Be2SeS (I-42d), (110) surface
functional: ML-r2SCAN
ionization energy: 6.48 eV

Ga₄SeS₃ (P6₃/mmc), (101̄0) surface plane
functional: ML-r2SCAN
ionization energy: 5.77 eV

Rb2CdSiS4 (C2/c), (100) surface
functional: ML-r2SCAN
ionization energy: 4.73 eV

rubidium nickel selenide Rb₂Ni₃Se₄ (Fddd), (012) surface plane
functional: ML-r²SCAN+rVV10
ionization energy: 3.84 eV

thallium rubidium oxide TlRb₃O₂ (P3̄m1), (0001) surface plane
functional: ML-r²SCAN+rVV10
ionization energy: 2.41 eV

Cs2TeO4 (Pnma), (001) surface
functional: ML-r²SCAN+rVV10
ionization energy: 5.75 eV

Cs₂NpS₂Cl₂ (I4/mmm), (103) surface plane
functional: ML-r²SCAN+rVV10
ionization energy: 4.39 eV

CoPS (Pca2₁), (110) surface plane
functional: ML-r²SCAN+rVV10
ionization energy: 5.38 eV

SrPb5Cu2S7 (P1), (11-1) surface
functional: ML-r2SCAN
ionization energy: 4.41 eV

P₂O₅ (P2₁/m), (001) surface plane
functional: ML-r²SCAN+D4
ionization energy: 9.75 eV

Cd₄Se₃S (P4̄m2), (114) surface plane
functional: ML-r²SCAN+rVV10
ionization energy: 6.03 eV

tin selenide Sn₂Se₃ (R3̄), (011̄2) surface plane
functional: ML-r2SCAN
ionization energy: 5.19 eV

CsCuFeSnS₄ (Pc), (010) surface plane
functional: ML-r2SCAN
ionization energy: 4.32 eV

yttrium lanthanum oxide YLa₃O₆ (P2₁/c), (101) surface plane
functional: ML-r2SCAN
ionization energy: 4.66 eV

CsGaOF₂ (Pbcm), (010) surface plane
functional: ML-r2SCAN
ionization energy: 5.80 eV

Ca₅Sb₄O₁₅ (P3̄m1), (0001) surface plane
functional: ML-r2SCAN
ionization energy: 5.74 eV

Tl₂GeF₆ (P1̄), (011) surface plane
functional: ML-r2SCAN
ionization energy: 7.41 eV

vanadium molybdenum oxide V₂MoO₈ (Cm), (401) surface plane
functional: ML-r2SCAN
ionization energy: 7.99 eV

magnesium scandium indium sulfide MgScInS₄ (Pnma), (121) surface plane
functional: ML-r2SCAN
ionization energy: 6.34 eV

indium iron nitride In₂FeN₃ (Cmc2₁), (100) surface plane
functional: ML-r²SCAN+rVV10
ionization energy: 5.00 eV

Sc2O3 (R-3m), (01-12) surface
functional: ML-r²SCAN+rVV10
ionization energy: 6.10 eV

MgCdSn2P4 (I-4), (100) surface
functional: ML-r2SCAN
ionization energy: 5.27 eV

LiScTe2 (P-3m1), (0001) surface
functional: ML-r2SCAN
ionization energy: 3.48 eV

LaCl₂F (I4/m), (130) surface plane
functional: ML-r2SCAN
ionization energy: 7.92 eV